Learned estimates of DFT results for materials that may not exist:

ML-HSE06 run on triclinic C6H20N2O9Pt(001) (P-1), from the bulk band edges finished: ionization potential = 6.2 eV
ML-HSE06 run on hexagonal Ag1 Bi1 Ca1(10-12) (P63mc), from the bulk band edges finished: ionization potential = 3.5 eV
ML-r2SCAN+rVV10 run on orthorhombic Ag1 K1 S14 V7(102) (Pnnm), from the bulk band edges finished: ionization potential = 5.3 eV
ML-HSE06 run on trigonal Ca2 O3 Sr1(10-11) (P-3m1), from the bulk band edges finished: ionization potential = 4.4 eV